Surrogate-model predictions

Q: What does ML-estimated HSE06 give for a nearest-neighbor pair of Lu replacing a Hf atom and La replacing a Hf atom in polar orthorhombic HfO2?
A: The neutral binding energy is 0.73 eV.